Formula; Method; Remark; Interfacial work of separation [J/m^2]
Fm-3m KF(100) on F-43m GaP(100), fit 2; ML-r2SCAN+rVV10; this method failed a lab check; 0.50
F-43m InAs(110)/Fm-3m SrS(100) stack; ML-r2SCAN+rVV10; this method failed a lab check; 0.36
Fm-3m CaO(100)/R-3m LiPb(01-12) stack; ML-r2SCAN+rVV10; this method failed a lab check; 0.70
Fm-3m Ag(111)/P-31c Ti6O(0001) stack; ML-r2SCAN+rVV10; this method failed a lab check; 3.17
P6_3/mmc MoS2(0001)/P-6m2 MoC(11-20) stack; ML-r2SCAN+rVV10; this method failed a lab check; 1.07
P4_132 Nb3Al2C(110)/Pm-3m SrTiO3(100) stack; ML-r2SCAN+rVV10; this method failed a lab check; 2.25
Im-3m Nb(110)/P-3m1 TiS2(0001) stack; ML-r2SCAN+rVV10; this method failed a lab check; 2.67
Fm-3m MgO(100)/P4/nmm WO3(001) stack; ML-r2SCAN+rVV10; this method failed a lab check; 0.36